Neural-network predictions for possibly hypothetical materials (not simulated directly)

compound, symmetry, system, method, remark, result
Ca3BCNCl2, Pnma, -, ML-r²SCAN, -, stiffness matrix element C13 38 GPa
Co4Ni3, Immm, -, ML-r²SCAN, -, Debye characteristic temperature 495 K
Mn4WB5, P4/mmm, -, ML-r²SCAN, -, real part of the relative permittivity at 633 nm -0.4
MnFe9, P4/mmm, -, ML-r²SCAN, -, product of resistivity and electron mean free path along the most favourable axis 9.5 ×10⁻¹⁶ Ω m²
Cu2InAlTe4, I-42m, "Sn on Te's site, in the growth that favours it most", ML-r2SCAN+rVV10 with HSE06 band edges, further charges may be stable, energy of formation for net charge -1 with the electron chemical potential at the VBM 2.38 eV
InBS3, R3m, -, ML-r2SCAN+rVV10, -, total magnetic moment per atom 0.000 μB per atom
MgZr12Al3ZnSi2, R3m, -, ML-r²SCAN, -, α_s (opaque sample) 42.7 %
Pd4Al, Immm, -, ML-r²SCAN, -, reflectance at 633 nm 63.0 %
SrLaVSnO6, Pc, -, ML-r2SCAN+U, -, predicted hydrostatic deformation potential of the lowest direct gap (dE/d ln V) 1.09 eV
Ti4ZnAs2S, P-6m2, -, ML-r²SCAN, -, lightness in the CIE L*a*b* color space 75.1
Ce4BiAs2, Cmcm, -, ML-r²SCAN, -, DOS at the Fermi level (SOC included) 0.95 per eV per atom
HfIn2, Fm-3m, "neutral Hf monovacancy, Hf-rich", ML-r²SCAN, -, change in total magnetic moment 0.00 μB
AlV15Si2Mo12Pd7Pt2, Pm, -, ML-r²SCAN, -, ρ 9.4 g cm⁻³
IrAuP4, P2/m, -, ML-r²SCAN, -, stiffness matrix element C11 308 GPa
Sr2Cu3F10, C2/m, -, ML-r2SCAN shifted to the HSE06 gap, -, maximum theoretical PV efficiency for a 0.5-micrometer-thick absorber (direct absorption only) 0.0 %
Zr4Si4NiRuRh8, P-31m, -, ML-r²SCAN, -, interband imaginary permittivity ε″ at 2 eV 23.4